Machine-learning estimates, not calculations

compound  method  remark  ideal work of separation [J m-2]
film of Pb(001) on B-terminated HfB2(0001) (aluminium diboride type)  estimated r²SCAN+rVV10  this method has passed no lab check, and failed one on pairs that react  2.02
NbAu2(10-11)/ferroelectric orthorhombic ZrO2(110)  estimated r²SCAN+rVV10  this method failed a lab check: work of separation  1.9
K2PtCl6(111)/Ge(111)  estimated r²SCAN+rVV10  -  0.65
film of Sr(001) on Ta2O5(110) (B-type pentoxide type)  estimated r²SCAN+rVV10  this method failed a lab check: a work of adhesion's change between two substrates  1.84
P63/mmc WS2(0001) on F-43m BeTe(111)B  estimated r²SCAN+rVV10  -  0.2
HfTe3(001)/Zn(0001)  estimated r²SCAN+rVV10  -  0.59
F-43m ScNiSb(110) on R-3c NdAlO3(11-20)  estimated r²SCAN+rVV10  -  1.41
R-3m SrSn2As2(0001) on P4/mmm CuAu(001)  estimated r²SCAN+rVV10  -  1.5
Pb(111)/TaC(100)  estimated r²SCAN+rVV10  -  1.12
SrHg(110)/SnS(100)  estimated r²SCAN+rVV10  this method failed a lab check: work of separation  0.91
film of Al(111) on Ti-terminated Ti2SC(0001) (211 MAX type)  estimated r²SCAN+rVV10  this method has passed no lab check, and failed one on pairs that react  3.65
V3Sn(110)/RuSi(110)  estimated r²SCAN+rVV10  this method failed a lab check: work of separation  5.64
P21/m ZrSe3(001) on Pnma GdAlO3(001)  estimated r²SCAN+rVV10  -  0.55
NbSe2(0001)/InSiTe3(0001)  estimated r²SCAN+rVV10  this method failed a lab check: work of separation  0.33
Fm-3m HgPo(100) on P6/mmm ScB2(10-11)  estimated r²SCAN+rVV10  -  1.81
SmRh(110)/WN(10-10)  estimated r²SCAN+rVV10  -  2.67
Li(111)/TaN(11-20) (P-6m2)  estimated r²SCAN+rVV10  -  2.64
Bi2O2Se(112)/Sr4P2O(110)  estimated r²SCAN+rVV10  -  1.04
ZrSi(001)/Bi2Ru2O7(110)  estimated r²SCAN+rVV10  -  3.84
P63/mmc Ho(0001) on Pbam Y4C5(010)  estimated r²SCAN+rVV10  -  2.95
LaS(100)/YSb(100)  estimated r²SCAN+rVV10  -  0.76
Ti3Ge(101)/K3As(0001)  estimated r²SCAN+rVV10  this method failed a lab check: work of separation  1.32
CuS2(100)/MgRh2O4(100)  estimated r²SCAN+rVV10  this method failed a lab check: work of separation  2.02
V3Ge(100)/Zr2Se(010)  estimated r²SCAN+rVV10  -  3.03